1. ordered Mg0.25Zn0.75S in P-43m, temperature: 300: ML-r2SCAN+rVV10 lattice contribution to the thermal conductivity at 300 K (directional average, single isotope per element, r2SCAN + BTE) 20.4 W m-1 K-1
2. LaTa7O19 in P-6c2: ML-r2SCAN lattice contribution to the thermal conductivity at 300 K (directional average, single isotope per element, r2SCAN + BTE) 2.06 W m-1 K-1
3. C4H6O2S2 in P-1: ML-r2SCAN lattice contribution to the thermal conductivity at 300 K (directional average, single isotope per element, r2SCAN + BTE) 1.81 W m-1 K-1
4. BaSr2SbP in P4mm, at 300 K: ML-r2SCAN+rVV10 lattice thermal conductivity κl in the absence of isotopic disorder 1.56 W m-1 K-1
5. Ba2GaSiN in P21/m: ML-r2SCAN+rVV10 lattice contribution to the thermal conductivity at 300 K (directional average, single isotope per element, r2SCAN + BTE) 3.3 W m-1 K-1
6. YWO4 in P2_1/m, at 300 K: ML-r2SCAN+U lattice thermal conductivity κl in the absence of isotopic disorder 7.0 W m-1 K-1
7. KScH2Sb2O8 in C2/c, at 300 K: ML-r2SCAN lattice thermal conductivity κl in the absence of isotopic disorder 3.3 W m-1 K-1
8. Li2GdSiO3N in Cm, at 300 K: ML-r2SCAN lattice thermal conductivity κl in the absence of isotopic disorder 6.3 W m-1 K-1
9. CsLu2AgMg8S12 in P-3m1: ML-r2SCAN lattice contribution to the thermal conductivity at 300 K (directional average, single isotope per element, r2SCAN + BTE) 2.53 W m-1 K-1
10. InAlSeO6 in P-31c, at 300 K: ML-r2SCAN lattice thermal conductivity κl in the absence of isotopic disorder 16.7 W m-1 K-1
11. MgZnS2 in R3m, at 300 K: ML-r2SCAN+rVV10 lattice thermal conductivity κl in the absence of isotopic disorder 18.0 W m-1 K-1
12. Pr2Si2O7 in P21/c, at 300 K: ML-r2SCAN lattice thermal conductivity κl in the absence of isotopic disorder 1.62 W m-1 K-1